Machine-learning estimates, not calculations

When Mo(110) on MgCO3(10−14) (calcite structure) is calculated with ML-predicted r2SCAN+rVV10 (remark: this method failed a lab check: a work of adhesion's change between two substrates), the ideal work of separation is 0.7 J m⁻².

We ran ML-predicted r2SCAN+rVV10 on P21/c Pd7Se2(001) on Pnma Ir2Si(100) and found that its ideal work of separation is 3.4 J m⁻².

We ran ML-predicted r2SCAN+rVV10 on CdSnAs₂(100) [I4̄2d] with an In₄Se₃(010) [Pnnm] overlayer and found that its ideal work of separation is 0.2 J m⁻².

When Fm-3m LaTe(100) on Fd-3m LaRh2(111) is calculated with ML-predicted r2SCAN+rVV10, the ideal work of separation is 2 J m⁻².

When Pm-3m SmRh(110) on Pnma ZrPtGe(100) is calculated with ML-predicted r2SCAN+rVV10, the ideal work of separation is 3.2 J m⁻².

When NbPd₃(001) [I4/mmm] with a NiGe(001) [Pnma] overlayer is calculated with ML-predicted r2SCAN+rVV10, the ideal work of separation is 3.5 J m⁻².

When Cu₂HgSiTe₄(001) [I4̄2m] with a NaF(100) [Fm3̄m] overlayer is calculated with ML-predicted r2SCAN+rVV10, the ideal work of separation is 0.3 J m⁻².

When Ta(110) [Im3̄m] with a NbAu₂(101̄0) [P6/mmm] overlayer is calculated with ML-predicted r2SCAN+rVV10, the ideal work of separation is 5 J m⁻².

We ran ML-predicted r2SCAN+rVV10 on LaNi₂(110) [Fd3̄m] with a Fe(100) [Im3̄m] overlayer and found that its ideal work of separation is 3.2 J m⁻².

We ran ML-predicted r2SCAN+rVV10 on Ir₃Si₄(100) [Pnma] with an YSi₂(112̄0) [P6/mmm] overlayer and found that its ideal work of separation is 2.5 J m⁻².

We ran ML-predicted r2SCAN+rVV10 on Rh(001) on Ti-ended Ti3AlC2(0001) (312 MAX structure) (remark: this method has passed no lab check, and failed one on pairs that react) and found that its ideal work of separation is 6.3 J m⁻².

We ran ML-predicted r2SCAN+rVV10 on Au(111) on MgF2(100) (rutile structure) (remark: this method failed a lab check: a work of adhesion's change between two substrates) and found that its ideal work of separation is 0.4 J m⁻².

When ZrO₂(111) [Fm3̄m] with a RbSmS₂(0001) [R3̄m] overlayer is calculated with ML-predicted r2SCAN+rVV10, the ideal work of separation is 0.2 J m⁻².

We ran ML-predicted r2SCAN+rVV10 on I41md TaP(001) on P63/mmc ScAl3C3(0001) (remark: this method failed a lab check: work of separation) and found that its ideal work of separation is 2.8 J m⁻².

We ran ML-predicted r2SCAN+rVV10 on PdAs₂(110) [Pa3̄] with a VB(010) [Cmcm] overlayer and found that its ideal work of separation is 3.6 J m⁻².

We ran ML-predicted r2SCAN+rVV10 on Cmcm LaRh(010) on Pbca ZnSb(010) (remark: this method failed a lab check: work of separation) and found that its ideal work of separation is 1.5 J m⁻².

When Fm-3m Ir(110) on C2/m NbAs2(001) is calculated with ML-predicted r2SCAN+rVV10, the ideal work of separation is 4.4 J m⁻².

We ran ML-predicted r2SCAN+rVV10 on InF₃(011̄2) [R3̄c] with an IrGe₄(101̄0) [P3₁21] overlayer (remark: this method failed a lab check: work of separation) and found that its ideal work of separation is 0.9 J m⁻².

We ran ML-predicted r2SCAN+rVV10 on Cmcm Ca3VN3(001) on C2/m HgCdO2(11-1) and found that its ideal work of separation is 2.6 J m⁻².

We ran ML-predicted r2SCAN+rVV10 on AcOCl(001) [P4/nmm] with a Ni₃Sn₄(001) [C2/m] overlayer (remark: this method failed a lab check: work of separation) and found that its ideal work of separation is 0.4 J m⁻².

When SrCO₃(101) [Pnma] with a HfO₂(001) [P4₂/nmc] overlayer is calculated with ML-predicted r2SCAN+rVV10, the ideal work of separation is 0.9 J m⁻².

When Al-terminated 211 MAX-type V₂AlC(0001) covered by Ir(001) is calculated with ML-predicted r2SCAN+rVV10 (remark: this method has passed no lab check, and failed one on pairs that react), the ideal work of separation is 5.5 J m⁻².

When Pt₂Si₃(0001) [P6₃/mmc] with a CoGa(111) [Pm3̄m] overlayer is calculated with ML-predicted r2SCAN+rVV10, the ideal work of separation is 4.6 J m⁻².

When Ag(111) [Fm3̄m] with a ZrN(100) [Fm3̄m] overlayer is calculated with ML-predicted r2SCAN+rVV10, the ideal work of separation is 1.7 J m⁻².

We ran ML-predicted r2SCAN+rVV10 on BaSnO₃(100) [Pm3̄m] with a SrAg₅(0001) [P6/mmm] overlayer (remark: this method failed a lab check: work of separation) and found that its ideal work of separation is 1.9 J m⁻².

We ran ML-predicted r2SCAN+rVV10 on InSb(110) [F4̄3m] with a SrNb₂O₆(010) [P2₁/c] overlayer and found that its ideal work of separation is 0.5 J m⁻².

We ran ML-predicted r2SCAN+rVV10 on CaZnF₄(101) [I4₁/a] with a ScRh₃(110) [Pm3̄m] overlayer (remark: this method failed a lab check: work of separation) and found that its ideal work of separation is 1.9 J m⁻².

When Bi₄Te₃(101̄4) [R3̄m] with an InAs(111)A [F4̄3m] overlayer is calculated with ML-predicted r2SCAN+rVV10, the ideal work of separation is 1 J m⁻².

When CdSnP₂(110) [I4̄2d] with a SrSn(001) [Cmcm] overlayer is calculated with ML-predicted r2SCAN+rVV10 (remark: this method failed a lab check: work of separation), the ideal work of separation is 1 J m⁻².

When Pm-3m FeCo(110) on Pm-3m MgPd(110) is calculated with ML-predicted r2SCAN+rVV10, the ideal work of separation is 3.3 J m⁻².

When ScB₁₂(100) [Fm3̄m] with a Cr₃C(011) [Pnma] overlayer is calculated with ML-predicted r2SCAN+rVV10, the ideal work of separation is 5.4 J m⁻².

We ran ML-predicted r2SCAN+rVV10 on TaS₂(0001) [P6₃/mmc] with a Mo₂N(001) [I4₁/amd] overlayer and found that its ideal work of separation is 2.1 J m⁻².